{"compound": "NaGaO2 (sodium gallate)", "space_group": "Pbca, orthorhombic", "method": "ML-r²SCAN", "effective mass of electrons [m_e]": 0.38}
{"compound": "Mg3W in contact with amorphous SiO2", "method": "ML-r²SCAN", "remark": "a learned potential made the glass", "W_sep (unrelaxed) [J/m^2]": 1.26}
{"compound": "Sr9Tm3B5P6O36", "space_group": "Pmna, orthorhombic", "method": "ML-r²SCAN", "effective mass of electrons [m_e]": 0.61}
{"compound": "ZnBe2Se3", "space_group": "C2", "system": "Zn vacancy, in the growth that favours it most", "method": "ML-r2SCAN+rVV10 with HSE06 band edges", "remark": "further charges may be stable", "formation energy with the Fermi level at midgap [eV]": 0.25}
{"compound": "BaRa21Al2Pt6Se6", "space_group": "Pmmm, orthorhombic", "method": "ML-r2SCAN+rVV10", "formation energy from the elements [eV atom⁻¹]": -1.01}
{"compound": "interface between amorphous Ge0.8Ta0.2O2.1 and Si", "method": "ML-r2SCAN with hybrid band edges", "remark": "a learned potential made the glass; this method failed a lab check", "conduction band step from Si to Ge0.8Ta0.2O2.1 [eV]": 0.86}
{"compound": "Fm-3m DyH2(110) on R-3c InF3(01-12)", "method": "ML-r2SCAN+rVV10", "remark": "this method failed a lab check", "work per unit area to separate the interface into two free surfaces [J/m^2]": 2.65}
{"compound": "monolayer ZrS3 on graphite", "method": "ML-r2SCAN+rVV10 with HSE06 band edges", "remark": "this method failed a lab check", "n-type Schottky barrier height [eV]": 0.16}
{"compound": "Ni4RhTaO8", "space_group": "Immm, orthorhombic", "system": "temperature: 300 K", "method": "ML-r2SCAN+U", "lattice contribution to thermal conductivity in the isotopically pure limit [W m⁻¹ K⁻¹]": 16.2}
{"compound": "RbBiSiS4", "space_group": "Pnma, orthorhombic", "system": "neutral V(Rb) defect, Rb-rich chemical potentials", "method": "ML-r2SCAN+rVV10", "formation enthalpy [eV]": 4.31}
{"compound": "P4/nmm CaHI(001)/Pm-3m TlCl(100)", "method": "ML-r2SCAN+rVV10", "remark": "this method failed a lab check", "work per unit area to separate the interface into two free surfaces [J/m^2]": 0.20}
{"compound": "Pt(111) coating on NbSi2(0001)", "method": "ML-r2SCAN+rVV10", "remark": "this method failed a lab check", "reversible work per unit area to separate the interface into two free surfaces [J/m^2]": 5.08}
{"compound": "Y2AlSi2", "space_group": "Immm, orthorhombic", "method": "ML-r²SCAN", "remark": "without LO-TO splitting", "highest Γ-point phonon frequency [cm^-1]": 372}
{"compound": "amorphous aluminum silicon yttrium oxide (Al0.59Si0.33Y0.08O1.665)", "method": "ML-r²SCAN", "remark": "a learned potential made the glass", "estimated Eg (with band tails) [eV]": 4.44}
{"compound": "CaMnB4", "space_group": "Pbam", "system": "(100) surface", "method": "an ML model of the study of adsorption in HSE06 (starting from r2SCAN's structures)", "N adsorption energy (HSE06) [eV]": -1.55}
{"compound": "amorphous Ta47Ti25La19Nb9 oxide", "method": "ML-r2SCAN+rVV10", "remark": "a learned potential made the glass", "energy of formation from the elements [eV atom⁻¹]": -3.25}
{"compound": "KAsF6 (potassium hexafluoroarsenate)", "space_group": "R-3m, rhombohedral", "system": "V(F) defect", "method": "ML-r2SCAN with HSE06 band edges", "remark": "further charges may be stable", "acceptor level (0/-1) above Ev [eV]": 5.46}
{"compound": "Ca3Si2SO6", "space_group": "I4/m, tetragonal", "system": "interchange of one Si atom and one Ca atom, charge: 0", "method": "ML-r²SCAN", "formation energy of a pair of neighbouring anti-site defects [eV]": 4.99}
{"compound": "β-Al0.5In0.25Ga1.25O3/β-(Al0.75In0.25)2O3 heterojunction on β-Al1.25In0.5Ga0.25O3(010)", "method": "an ML model of a dielectric-dependent hybrid with spin–orbit coupling", "remark": "this method failed a lab check", "conduction band step from β-Al0.5In0.25Ga1.25O3 to β-Al1.5In0.5O3 [eV]": 0.59}
{"compound": "CsRbP3", "space_group": "Fmmm, orthorhombic", "method": "ML-r2SCAN+rVV10", "shear modulus [GPa]": 8.8}
{"compound": "Ag3CrS4H", "space_group": "P-43m, cubic", "method": "ML-r²SCAN", "remark": "without LO-TO splitting", "highest Γ-point phonon frequency [cm^-1]": 1316}
{"compound": "(111) CaGd3N4 surface", "space_group": "Pm-3m, cubic", "method": "ML-r²SCAN", "r²SCAN adsorption energy of OOH [eV]": 2.35}
{"compound": "Mn2FeTaO6", "space_group": "R3, rhombohedral", "method": "ML-r²SCAN", "ε∞ (r2SCAN)": 5.84}
{"compound": "(001) ScZr4Te8 surface", "space_group": "C2/m, monoclinic", "method": "ML-r²SCAN", "vacuum work function [eV]": 3.50}
{"compound": "a-Te-P-Sb (13 at.% P and 10 at.% Sb, balance Te)", "method": "ML-r2SCAN+rVV10", "remark": "a learned potential made the glass", "energy of formation from the elements [eV atom⁻¹]": 0.11}
{"compound": "Bi3ScO6", "space_group": "R-3", "system": "(21-34) surface, from the bulk band edges", "method": "ML-HSE06", "ionization potential (IP) [eV]": 5.30}
{"compound": "amorphous Al27S52Te21", "method": "ML-r²SCAN", "remark": "a learned potential made the glass", "static k value": 13.0}
{"compound": "Zr2TlP", "space_group": "P63/mmc, hexagonal", "method": "ML-r²SCAN", "compression modulus [GPa]": 108}
{"compound": "Cd2GeO4 (cadmium orthogermanate)", "space_group": "R-3, rhombohedral", "system": "(40-41)-oriented surface", "method": "ML-RPBE", "RPBE-calculated adsorption energy E_ads for CO [eV]": -0.35}
{"compound": "InGaAs (93.75% In)/InGaSb (31.25% In) heterojunction on GaSb(001)", "method": "ML-HSE06 with spin–orbit coupling", "remark": "this method failed a lab check", "valence band step from In0.3125Ga0.6875Sb to In0.9375Ga0.0625As [eV]": -0.67}
{"compound": "SrTa2O6 (strontium metatantalate)", "space_group": "Pbcn, orthorhombic", "system": "V(O) defect", "method": "ML-DD-RSH-CAM", "remark": "further charges may be stable", "donor level (+1/0) above Ev [eV]": 5.15}
{"compound": "amorphous Sc76Mg12Y7Al5 oxynitride with 44% N", "method": "ML-r2SCAN+rVV10", "remark": "a learned potential made the glass", "Young's modulus E [GPa]": 142}